Approximate values from a learned model for known or invented materials (not calculations)

Calculations on Sc2V3InGa3Bi9S25 (P-1, triclinic) (300 K) with ML-DFT-r2SCAN yield a lattice thermal conductivity without isotope scattering of 1.03 W/m·K.

Calculations on CaGe5P6Se17S (Pc) (at 300 K) with ML-DFT-r2SCAN yield a lattice thermal conductivity without isotope scattering of 0.59 W/m·K.